Surrogate-model predictions

Q: What does ML-estimated r2SCAN+rVV10 give for R-3m MgAl2Se4(0001) on R-3m RbLuO2(10-14)?
A: The work per unit area to separate the interface into two free surfaces is 0.3 J m-2.

Q: What does ML-estimated r2SCAN+rVV10 give for Be (0001) on top of K₂PdCl₄ (100) (remark: this method failed a lab check: work of separation)?
A: The work per unit area to separate the interface into two free surfaces is 0.2 J m-2.

Q: What does ML-estimated r2SCAN+rVV10 give for TbHg (100) on top of Ag (100)?
A: The work per unit area to separate the interface into two free surfaces is 2.3 J m-2.

Task: estimate the ML-estimated r2SCAN+rVV10 result for YbHg (110) on top of MgGeN₂ (010) (remark: this method failed a lab check: work of separation).
Answer: work per unit area to separate the interface into two free surfaces 1.6 J m-2